Learned estimates of DFT results for real and hypothetical materials (not first-principles results).

## trigonal Mg4Sn2O9 (P-3c1), Mg vacancy migration, ion charge: 2, path: the easiest
ML-r²SCAN on a learned potential's paths results
migration barrier E_m: 1.51 eV

## tetragonal MgGa2GeSb4 (I-42m), interstitial Sb diffusion, path: the easiest
ML-HSE06 on a learned potential's paths results
migration barrier E_m: 0.47 eV

## monoclinic HfMgZnSnAs4 (C2/c), interstitial Sn diffusion, ion charge: 1, path: the easiest
ML-r²SCAN+rVV10 on a learned potential's paths results
migration barrier E_m: 0.55 eV

## monoclinic NaNb3O8 (C2/c), interstitial Na diffusion, ion charge: 1, path: the easiest
ML-r²SCAN on a learned potential's paths results
migration barrier E_m: 0.65 eV